Estimates for ideal, clean interfaces

crystal; functional; remark; work of separation [J/m²]
rock-salt LaBi (100)/tetragonal Nb4N5 (100) interface; ML-estimated r2SCAN+rVV10; -; 1.13
P63/mmc Hf3Al3C5(0001) on F-43m GaAs(100); ML-estimated r2SCAN+rVV10; this method failed a lab check: work of separation; 2.22